ML estimates for known or invented materials (not calculations).

formula; symmetry; functional; F_vib including zero-point energy at 50 K [meV per atom]
ThPa2O7; #12; ML-r2SCAN; 59
CuBe4CoO6; #161; ML-r²SCAN+U; 100
CaBe2; #11; ML-r2SCAN; 65
KNaTiO3; #15; ML-r2SCAN; 59